| Compound | Symmetry | System | Functional | Work function [eV] |
|---|---|---|---|---|
| Sc4ZrC4 | I4/m, no. 87 | (001) surface plane | ML-r²SCAN | 3.69 |